Al2Nb2Pd12Pt4Te (P4/mmm) by ML-r2SCAN -> shear modulus μ 74 GPa